Estimated by a model fitted to DFT

ML-estimated HSE06 run on HfO2 in Pca21, K_i defect as a nearest neighbour of O substituting for Hf (remark: shallow levels aren't counted) finished: transition level for +1/0 relative to the VBM = 2.88 eV
estimated HSE06 run on diamond, B-on-C substitution immediately neighbouring a vacant C site (remark: shallow levels aren't counted) finished: +1/0 thermodynamic level (from VBM) = 0.94 eV